Surrogate-model predictions

With ML-predicted r²SCAN+rVV10, we obtain for a film of B20 PdGa(110) on rock-salt SrPo(100) (remark: this method failed a lab check: work of separation) a work of separation of 1.13 J/m².

Calculations on a film of orthorhombic NiGe(001) on hexagonal TaB$_2$(10-11) with ML-predicted r²SCAN+rVV10 yield a work of separation of 2.19 J/m².

Calculations on a film of β-Mn-type Mo$_3$Al$_2$C(100) on B2 TiRe(100) with ML-predicted r²SCAN+rVV10 yield a work of separation of 6.83 J/m².

With ML-predicted r²SCAN+rVV10, we obtain for a film of bcc Mo(110) on β-Lu$_2$Si$_2$O$_7$(110) (remark: this method failed a lab check: work of separation) a work of separation of 1.28 J/m².

Calculations on a film of cubic YMg(100) on tetragonal Ta$_5$Si$_3$(110) with ML-predicted r²SCAN+rVV10 yield a work of separation of 2.85 J/m².

Calculations on a film of tetragonal Hf$_3$Ge(100) on tetragonal BiOCl(001) with ML-predicted r²SCAN+rVV10 (remark: this method failed a lab check: work of separation) yield a work of separation of 1.07 J/m².

With ML-predicted r²SCAN+rVV10, we obtain for a film of α-V$_3$S(110) on A15 Cr$_3$Si(100) a work of separation of 4.1 J/m².

Calculations on a Ni(111) coating on CaF$_2$(110) with ML-predicted r²SCAN+rVV10 (remark: this method failed a lab check: a work of adhesion's change between two substrates) yield a work of separation of 0.59 J/m².

With ML-predicted r²SCAN+rVV10, we obtain for Ce(001) on BaSO4(100) (baryte structure) (remark: this method failed a lab check: a work of adhesion's change between two substrates) a work of separation of 0.89 J/m².

Calculations on P63/mmc K3P(10-10) on Cmc21 Ge2ON2(100) with ML-predicted r²SCAN+rVV10 yield a work of separation of 2.1 J/m².

With ML-predicted r²SCAN+rVV10, we obtain for Fm-3m Cu(100) on Pm-3m Cu3Au(110) a work of separation of 3.46 J/m².

Calculations on a film of AlB2-type YSi$_2$(10-11) on rock-salt NaI(110) with ML-predicted r²SCAN+rVV10 (remark: this method failed a lab check: work of separation) yield a work of separation of 0.36 J/m².

Calculations on a film of tetragonal CdZnTe$_2$(100) [zincblende (110)] on cubic PbTiO$_3$(110) with ML-predicted r²SCAN+rVV10 yield a work of separation of 0.56 J/m².

Calculations on a film of fcc Al(100) on monoclinic Pt$_3$Si(11-1) with ML-predicted r²SCAN+rVV10 yield a work of separation of 3.76 J/m².

With ML-predicted r²SCAN+rVV10, we obtain for a film of cubic ScB$_{12}$(100) on cubic LiCl(100) (remark: this method failed a lab check: work of separation) a work of separation of 0.52 J/m².

With ML-predicted r²SCAN+rVV10, we obtain for a Pb(001) coating on ZnGa$_2$O$_4$(001) (remark: this method failed a lab check: a work of adhesion's change between two substrates) a work of separation of 0.73 J/m².